Machine-learning estimates, not calculations

cassiterite (SnO2), Y_Sn substitutional defect and one N atom in an interstitial position on neighbouring sites by ML-HSE06 => binding energy in the neutral charge state 2.24 eV
2H-MoS2, Ti occupying one Mo site paired with Ta occupying one Mo site at nearest-neighbour distance by surrogate HSE06 => binding energy (positive if they attract) (Ta_Mo(-1) + Ti_Mo(-2) → Ta_Mo–Ti_Mo(-3)) -1.01 eV
α-quartz SiO2, Be on Si's site next to interstitial Be by estimated HSE06 => binding energy associated with Be_Si(-2) + Be_i(+1) → Be_Si–Be_i(-1) 3.37 eV
MgO [Fm-3m], substitutional Cl on the O sublattice beside Cl in place of one O atom by surrogate HSE06 => pair binding energy at total charge 0 0.07 eV
HfZrO4 [Pc], complex of Ga on the Zr sublattice and P substituting for O at nearest-neighbour separation, an ordered alloy by ML-estimated HSE06 => charge-conserving binding energy for Ga_Zr(-1) + P_O(+7) → Ga_Zr–P_O(+6) 2.87 eV
α-Al2O3, C atom at an interstitial site beside substitutional Hf on the Al sublattice by surrogate HSE06 => binding energy of the neutral pair 3.34 eV
bixbyite In2O3, single Cu atom replacing In paired with one Ca atom in place of a host In atom at nearest-neighbour distance by estimated HSE06 => pair binding energy for a Fermi level at the host's own trapped hole's level 0.64 eV
rutile TiO2, extra, interstitial sodium atom beside niobium in place of one titanium atom by ML-estimated HSE06 => pair binding energy (Nb_Ti(+1) + Na_i(+1) → Nb_Ti–Na_i(+2)) -0.04 eV
β-Ga2O3, nearest-neighbour pair of one Sc atom in place of a host Ga atom and a single Be atom replacing Ga by ML-predicted HSE06 => binding energy of the pair in charge state +1 0.15 eV
wurtzite GaN, N in place of one Ga atom beside an As_N substitution by estimated HSE06 => binding energy for As_N(0) + N_Ga(-1) → As_N–N_Ga(-1) 2.09 eV
hexagonal La2O3, nearest-neighbour configuration of an interstitial C atom and Mg at a site normally held by La by ML-HSE06 => fixed-charge binding energy (q = -1) 0.83 eV
C [Fd-3m], As occupying one C site with Cu at an interstitial site as its nearest neighbour by estimated HSE06 => energy lowering upon pairing, As_C(+1) + Cu_i(0) → As_C–Cu_i(+1) 0.18 eV